README: all listed values are machine-learned estimates of what the stated method would give and should not be cited as calculations or measurements. Some random noise has been added.

Result for the nearest-neighbour pair of Ru at a site normally held by W and the S_Se substitutional defect in single-layer WSe2, estimated HSE06 level, neutral-pair binding energy: 0.3 eV.
The entry for an interstitial Ti atom at the Lu/Si(110) interface (remark: an idealized interface) records the estimated r²SCAN interfacial dopant segregation energy as -1.6 eV.
Density functional theory with estimated r²SCAN puts the solute segregation energy (energy with the dopant at its preferred interface site less that with it in the semiconductor) for an interface between Mo and Si(110) containing the Pt_i defect (remark: an idealized interface) at about -2.14 eV.
Within estimated r²SCAN, the segregation energy (energy change on moving the dopant from inside the semiconductor to its most stable interface site) for Sn occupying one Si site where Au2Ga meets Si(110) (remark: an idealized interface) comes to about -0.2 eV.
The predicted pairing energy (positive if bound) for neutral pair from neutral constituents for Te on O's site next to interstitial Li in cubic Sc2O3 (Ia-3), using estimated HSE06, is 0.0 eV.
Estimated r²SCAN | In occupying one Si site placed at the Sb-on-Si(110) interface (remark: an idealized interface) | solute segregation energy (energy with the dopant at its preferred interface site less that with it in the semiconductor) | -1.18 eV
The pair binding energy for neutral pair from neutral constituents (energy cost of separating the pair) obtained with estimated HSE06 for a pair made of substitutional F on the O site and substitutional F on the O site in monoclinic ZrO₂ is 0.5 eV.
The estimated HSE06 attachment energy (one extra neutral interstitial joining a neutral cluster, positive if bound) for the N_i defect bound to a vacancy with two Al on neighbouring lattice sites in elemental silicon (Si) is 4.57 eV.
Question: For an interstitial Mn atom at the interface of Lu3Si5 on Ge(100) (remark: an idealized interface), what is the dopant segregation energy (best interface site relative to the semiconductor interior, negative if the interface is preferred) in estimated r²SCAN? Answer: -3.55 eV.
